| Formula | Space group | System | Functional | Result |
|---|---|---|---|---|
| RhPt$_2$Sn$_4$ | R$\bar{3}$m, rhombohedral | - | ML-r2SCAN | estimated band gap E$_g$ 0.00 eV |
| Cu | P6$_3$/mmc, hexagonal | isolated Se impurity | ML-r2SCAN | impurity solution energy relative to its pure element 0.63 eV |
| Yb2CuOsO6 | C2/m | (31-2) surface | ML-r2SCAN | E$_{surf}$ 1.06 J/m² |
| Ba$_{13}$Nb$_{14}$O$_{42}$ | P$\bar{1}$, triclinic | neutral O vacancy defect (Vac$_\text{O}$), μ_O at the O-rich limit | ML-r2SCAN | E$_f$ 6.53 eV |